# Approximate values from a learned model for materials that may not exist (not first-principles results)

At the ML-HSE level, V2(ZrO3)3 (P1) shows a predicted bandgap energy of 2.73 eV.

According to ML-HSE, Mn3Cd3AsIr2O18 (#12) has a predicted bandgap energy of 1.42 eV.

According to ML-HSE, VFe2ReO6 (Aea2) has a predicted bandgap energy of 1.56 eV.

At the ML-HSE level, Sr2Sb2O2Se3 (#12) shows a predicted bandgap energy of 1.04 eV.

According to ML-HSE, LuB3O6 (#161) has a predicted bandgap energy of 7.02 eV.

At the ML-HSE level, Na2HgGeO4 (Fdd2) shows a predicted bandgap energy of 2.79 eV.

According to ML-HSE, KMg3Ge3I13 (#65) has a predicted bandgap energy of 2.51 eV.

According to ML-HSE, ScNbFe3Si (#186) has a predicted bandgap energy of 0.00 eV.

According to ML-HSE, KAgLa2V4O14 (#4) has a predicted bandgap energy of 3.96 eV.

According to ML-HSE, Cr5AuS8 (F-43m) has a predicted bandgap energy of 0.00 eV.

At the ML-HSE level, LiP3O8 (P21/c) shows a predicted bandgap energy of 7.64 eV.

At the ML-HSE level, LaCd3As3 (#194) shows a predicted bandgap energy of 0.93 eV.

At the ML-HSE level, In7AlTe4Se16 (#82) shows a predicted bandgap energy of 1.97 eV.

At the ML-HSE level, Ge10H24Mn2O14 (#2) shows a predicted bandgap energy of 4.32 eV.

At the ML-HSE level, ZnIn2SnF6 (R-3) shows a predicted bandgap energy of 2.91 eV.

At the ML-G0W0 with spin-orbit coupling level, Ba10HoV9O34 (#2) (remark: 4f levels left out) shows a predicted bandgap energy of 5.94 eV.